{"formula": "ScHgIn", "sg": "P63/mmc, hexagonal", "xc": "ML-r²SCAN", "bulk modulus [GPa]": 75}
{"formula": "K2As3O8", "sg": "P4bm, tetragonal", "xc": "ML-r²SCAN", "bulk modulus [GPa]": 35.4}
{"formula": "Ga3SeO", "sg": "Fddd, orthorhombic", "xc": "ML-r²SCAN", "bulk modulus [GPa]": 43.8}
{"formula": "MnCoB", "sg": "Pnma, orthorhombic", "xc": "ML-r²SCAN", "bulk modulus [GPa]": 209}
{"formula": "Y2CoTi2N5", "sg": "R-3m, rhombohedral", "xc": "ML-r²SCAN", "bulk modulus [GPa]": 214}
{"formula": "Ag16Hg8PtTi7O32", "sg": "P1, triclinic", "xc": "ML-r²SCAN", "bulk modulus [GPa]": 73}
{"formula": "Sr2Se3", "sg": "Cmmm, orthorhombic", "xc": "ML-r²SCAN", "bulk modulus [GPa]": 38.0}
{"formula": "RhPtIn2", "sg": "Fm-3m, cubic", "xc": "ML-r²SCAN", "bulk modulus [GPa]": 165}
{"formula": "Sc2MgZr3", "sg": "Cmcm, orthorhombic", "xc": "ML-r²SCAN", "bulk modulus [GPa]": 68}
{"formula": "NbV5Co2", "sg": "P-4m2, tetragonal", "xc": "ML-r²SCAN", "bulk modulus [GPa]": 210}
{"formula": "CaSmTeAs3F2", "sg": "R-3m", "xc": "ML-r²SCAN+rVV10", "bulk modulus [GPa]": 58}
{"formula": "Ca3Mg2Ga4", "sg": "C2/m", "xc": "ML-r²SCAN", "bulk modulus [GPa]": 43.9}
{"formula": "U2Zr2C3O", "sg": "C2/m, monoclinic", "xc": "ML-r²SCAN", "bulk modulus [GPa]": 171}
{"formula": "LaCoO3", "sg": "Pnma", "xc": "ML-r²SCAN", "bulk modulus [GPa]": 185}
{"formula": "La12Co5Pd", "sg": "C2/m, monoclinic", "xc": "ML-r²SCAN+rVV10", "bulk modulus [GPa]": 26.4}
{"formula": "Mn11ReW4N15", "sg": "P-3m1, trigonal", "xc": "ML-r²SCAN", "bulk modulus [GPa]": 209}
{"formula": "Ag5In2Ga4", "sg": "Pmmm, orthorhombic", "xc": "ML-r²SCAN", "bulk modulus [GPa]": 71}
{"formula": "Li2Zr2Ti2O9", "sg": "Amm2", "xc": "ML-r²SCAN+rVV10", "bulk modulus [GPa]": 139}
{"formula": "Sr3SbLaTe3", "sg": "P63/mmc, hexagonal", "xc": "ML-r²SCAN+rVV10", "bulk modulus [GPa]": 40.1}
{"formula": "Be4Al3InS9O3", "sg": "I4mm, tetragonal", "xc": "ML-r²SCAN+rVV10", "bulk modulus [GPa]": 74}
{"formula": "Sc2TmSi2", "sg": "P4/mbm, tetragonal", "xc": "ML-r²SCAN+rVV10", "bulk modulus [GPa]": 96}
{"formula": "BaCaCoN2", "sg": "C2/m, monoclinic", "xc": "ML-r²SCAN", "bulk modulus [GPa]": 59}
{"formula": "Pb2AlO", "sg": "P63/mmc, hexagonal", "xc": "ML-r²SCAN", "bulk modulus [GPa]": 57}
{"formula": "Th2As3", "sg": "I-42d, tetragonal", "xc": "ML-r²SCAN", "bulk modulus [GPa]": 98}
{"formula": "K2BiPaO6", "sg": "P4/mmm, tetragonal", "xc": "ML-r²SCAN", "bulk modulus [GPa]": 129}
{"formula": "Dy2Ti5Ga6Ru", "sg": "P-6m2", "xc": "ML-r²SCAN", "bulk modulus [GPa]": 111}
{"formula": "CaScIr2Ga2", "sg": "P-3m1", "xc": "ML-r²SCAN", "bulk modulus [GPa]": 101}
{"formula": "Ba4AlFeNiIr2", "sg": "F-43m, cubic", "xc": "ML-r²SCAN", "bulk modulus [GPa]": 40.6}
{"formula": "Co2GaNbO6", "sg": "R3", "xc": "ML-r²SCAN+U", "bulk modulus [GPa]": 192}
{"formula": "MgZn2HgSe4", "sg": "P-1, triclinic", "xc": "ML-r²SCAN", "bulk modulus [GPa]": 55}
{"formula": "Sr3CaAl4O10", "sg": "C2/m", "xc": "ML-r²SCAN", "bulk modulus [GPa]": 100}
{"formula": "Y3RhIr2Zn2In", "sg": "Amm2, orthorhombic", "xc": "ML-r²SCAN", "bulk modulus [GPa]": 116}